PtPd2B (Pnma); ML-r²SCAN, quasi-harmonic to first order; direction-averaged linear expansion coefficient αL(300 K) computed with the r2SCAN functional: 10.2 ×10⁻⁶ K⁻¹
CoZn7Se8 (F-43m); ML-PBEsol; bulk elastic modulus: 65 GPa